* V5Si3 contact on α-Ga2O3 (11-20): ML-r2SCAN meta-GGA interface energy -0.37 J/m²
* TaC (100) contact to single-layer WSSe (Se side down): ML-r2SCAN+rVV10 with HSE06 band edges (remark: this method failed a lab check) electron barrier 0.45 eV
* In in P63/mmc, (0001) surface: ML-r2SCAN+rVV10 surface energy 0.52 J/m2
* Ge0.78Ta0.22O1.308N0.534 glass: an ML model of a learned potential density 4.76 g/cm³
* La2Rh5GeSi2 in P4/mbm: ML-r2SCAN meta-GGA predicted band gap 0.00 eV
* Y4Mg3Pd in P4/mmm: ML-r2SCAN meta-GGA bulk modulus 51.1 GPa
* CrSi2P4 in Cmc21: ML-r2SCAN meta-GGA predicted band gap 0.13 eV
* Ge/Si0.65625Ge0.28125Sn0.0625 on Si0.625Ge0.375(001): ML-HSE06 + spin-orbit coupling (remark: this method failed a lab check) electron barrier from the first layer into the second -0.30 eV
* orthorhombic SnS (100) covered by monoclinic Ni5Ge3 (100): ML-r2SCAN+rVV10 (remark: this method failed a lab check) work of separation 1.43 J/m²
* In0.25Ga0.75As0.4375P0.5625/MgS heterostructure grown on GaAs(001): ML-HSE06 + spin-orbit coupling (remark: this method failed a lab check) hole barrier from the first layer into the second 2.31 eV
* cubic PbF2 (110) covered by orthorhombic Ni2Si (001): ML-r2SCAN+rVV10 (remark: this method failed a lab check) work of separation 1.04 J/m²
* Zn (0001) contact to single-layer ZrNCl: ML-r2SCAN+rVV10 unrelaxed work of separation 0.31 J/m²